Estimated by a model fitted to DFT

| compound | space group | system | functional | result |
|---|---|---|---|---|
| alpha-quartz SiO2 | P3221 | Zn on Si's site next to interstitial Cu | estimated HSE06 hybrid DFT | binding energy (energy released on pairing) for neutral defects 7.43 eV |
| hafnium orthosilicate (HfSiO₄) | No. 141 | sodium-oxygen pair (Naᵢ–O_Si) | estimated HSE06 hybrid DFT | binding energy (energy released on pairing) for O_Si²⁻ + Naᵢ⁺ → (O_Si–Naᵢ)⁻ 2.44 eV |
| beta-silicon nitride | - | gallium-carbon pair (Ga_N–C_N) | ML-estimated HSE06 hybrid DFT | binding energy (energy released on pairing) for C_N⁻ + Ga_N⁻ → (C_N–Ga_N)²⁻ -0.2 eV |
| 4H-SiC | P63mc | B on C's site next to interstitial F | surrogate HSE06 hybrid DFT | binding energy (energy released on pairing) for B_C⁻ + Fᵢ⁻ → (B_C–Fᵢ)²⁻ -0.35 eV |